Surrogate-model predictions (not simulated directly):

Compound  Method  Remark  E_c − E_F at the interface [eV]
Hf₂Si–diamond(110) interface  ML-r²SCAN with HSE06 band edges  this method failed a lab check  4.30
TiSb₂–AlGaAs₂(110) interface  ML-r²SCAN with HSE06 band edges  this method failed a lab check  0.89